Approximate values from a learned model for materials that may not exist (not first-principles results):

We ran ML-DFT-r2SCAN on amorphous Si86Ca14 oxynitride with 83% N (remark: a learned potential made the glass) and found that its static relative permittivity is 9.2.